Estimated by a model fitted to DFT

bixbyite Sc₂O₃, sodium atom occupying a scandium lattice site complexed with sodium at an interstitial site by ML-predicted HSE06 (remark: shallow levels aren't counted) -> E_CBM - E(+/-) 4.87 eV